formula, symmetry, system, theory, remark, result
LiVO₂Cl₂, P2₁, vacant Li site, ML-HSE06, further charges may be stable, transition level ε(0/-) measured from the VBM 0.9 eV
amorphous In56Sc44 oxide, -, -, ML-r²SCAN+rVV10, a learned potential made the glass, material density 5.6 g cm⁻³
Be2PoTe, P-4m2, -, ML-r²SCAN+rVV10, -, electron effective mass m* 0.4 m0
Sr₂YBiO₆, Fm3̄m, "(111) slab, from the bulk band edges", ML-HSE06, -, ionization energy 5.1 eV
MnSn₂F₆, P1̄, "antisite Sn on the Mn sublattice, growth conditions giving the lowest defect formation energy", ML-r²SCAN+rVV10 with HSE06 band edges, further charges may be stable, energy of defect formation with the Fermi level at the gap centre 0.9 eV
Mg2SnSiN4, Pmn21, Li on Mg's site, ML-HSE06, further charges may be stable, transition level ε(0/-) measured from the VBM 0.9 eV
NaSr₉Sc₂P₅S₁₇, P6₃/m, -, ML-r²SCAN and r²SCAN+rVV10, -, low-frequency dielectric constant 11
ScNb₂AlS₄O₁₆, P1̄, -, ML-HSE06, -, optical dielectric constant 3.4